Estimates for ideal, clean interfaces

surrogate r2SCAN+rVV10 gives trigonal ZrTe$_2$(0001) covered by cubic Ba$_3$SnO(111) a work of interfacial separation of 1.29 J/m2.
surrogate r2SCAN+rVV10 gives rhombohedral LaAlO$_3$(0001) covered by monoclinic Pt$_3$Si(11$\bar{1}$) (remark: this method failed a lab check: work of separation) a work of interfacial separation of 1.33 J/m2.
surrogate r2SCAN+rVV10 predicts that cubic LaCd(111) covered by cubic V$_3$Sb(110) has a work of interfacial separation of 2.98 J/m2.
surrogate r2SCAN+rVV10 gives tetragonal FePt(100) covered by delafossite PtCoO$_2$(0001) a work of interfacial separation of 5.28 J/m2.